These calculated values have been blurred a little, so none is exact

monoclinic HfO2 [P21/c], Y on Hf's site next to Y on Hf's site by approximate HSE06 → location of ε(0/-1) above the valence band edge 0.81 eV
α-Al2O3 [R-3c], first-neighbour pair formed by one Zr atom in place of a host Al atom and Ti substituting for Al by approximate HSE06 → pair binding energy (Ti_Al(0) + Zr_Al(+1) → Ti_Al–Zr_Al(+1)) 0.04 eV
Hf0.5Zr0.5O2 in hafnia's polar orthorhombic form, with Hf and Zr in alternate (001) planes, Y_Hf-V_O complex by approximate HSE06 → transition level below conduction band (-1/-3) 0.46 eV
silicon, Sn on Si's site next to interstitial Si by approximate HSE06 → neutral complex dissociation energy -0.32 eV